Rough figures, taken from calculations and perturbed at random

2H-WS2 (P63/mmc), vacant tungsten site paired with interstitial hydrogen; approximate HSE06; pairing energy (energy cost of separating the pair) for (Va_W–H_i)′ from Va_W′′ + H_i^{•}: 1.96 eV
bixbyite In2O3 (Ia-3), hafnium at the indium position paired with an oxygen interstitial; approximate HSE06; transition level (1+/1−) above E_v: 2.17 eV
α-quartz SiO2 (P3221), N on O's site next to S on O's site; approximate HSE06; donor level (1+/0) above E_v: 3.26 eV
3C-SiC (F-43m), carbon on the silicon site paired with interstitial hydrogen; approximate HSE06; donor level (1+/0) above E_v: 1.24 eV
periclase (MgO), aluminum at the magnesium position paired with nitrogen at the oxygen position; approximate HSE06 (remark: Al_Mg–N_O(+4) may not be converged); pairing energy (energy cost of separating the pair) for (Al_Mg–N_O)^{••••} from Al_Mg^{•} + N_O^{•••}: -0.8 eV
sinoite (Si2N2O), aluminum at the silicon position paired with boron at the silicon position; approximate HSE06; pairing energy (energy cost of separating the pair) for (Al_Si–B_Si)^{•} from Al_Si^{×} + B_Si^{•}: 0.46 eV
2H-WSe2 (P63/mmc), N on Se's site next to O on Se's site; approximate HSE06; pairing energy (energy cost of separating the pair) for Fermi level in the middle of the gap: 0.26 eV
tetragonal ZrSiO4 (I41/amd), aluminum at the silicon position paired with nitrogen at the oxygen position; approximate HSE06; pairing energy (energy cost of separating the pair) for neutral defects: 1.36 eV
monoclinic HfZrO4 (Pc), nitrogen at the oxygen position paired with scandium at the hafnium position, alloy with ordered site occupancy; approximate HSE06; transition level (0/2−) below E_c: 3.19 eV
Cu2O (Pn-3m), Cl on O's site next to a vacancy of O; approximate HSE06; pairing energy (energy cost of separating the pair) for Fermi level at the valence band maximum: 0.29 eV
cubic Sc2O3 (Ia-3), nitrogen at the oxygen position paired with a vacant oxygen site; approximate HSE06; pairing energy (energy cost of separating the pair) for Fermi level at the conduction band minimum: -0.58 eV
wurtzite AlN (P63mc), B on Al's site next to interstitial N; approximate HSE06; triple donor level (3+/2+) above E_v: 0.37 eV
cubic Ge (Fd-3m), hydrogen diffusing interstitially, diamond-cubic, q=+1; approximate HSE06; ΔE_m for 3D migration: 0.6 eV
CuAu-type InGaAs2, sulfur at the arsenic position paired with a vacant indium site, alloy with ordered site occupancy; approximate HSE06 (remark: v_In can rearrange into a lower defect); pairing energy (energy cost of separating the pair) for (S_As–Va_In)^{×} from S_As^{•} + Va_In′: 0.09 eV
diamond cubic Si (Fd-3m), substitutional boron paired with substitutional boron; approximate HSE06; pairing energy (energy cost of separating the pair) for neutral defects: 0 eV
cubic BN (F-43m), molybdenum diffusing interstitially, zinc-blende, q=+2; approximate r2SCAN; ΔE_m for 3D migration: 2.04 eV